Estimated by a model fitted to DFT

With surrogate r2SCAN+rVV10, we obtain for I4/m Hf5Te4(110) on Cmcm La3TaO7(100) (remark: this method failed a lab check: work of separation) a work of separation of 1.25 J/m^2. With surrogate r2SCAN+rVV10, we obtain for a hexagonal Ru(10-11)/orthorhombic BaBr$_2$(001) junction (remark: this method failed a lab check: work of separation) a work of separation of 0.91 J/m^2. With surrogate r2SCAN+rVV10, we obtain for a cubic LaZn(110)/W(100) [Im-3m] junction a work of separation of 3.88 J/m^2. With surrogate r2SCAN+rVV10, we obtain for a cubic YAg(100)/SnSe(010) [Cmcm] junction (remark: this method failed a lab check: work of separation) a work of separation of 2.51 J/m^2.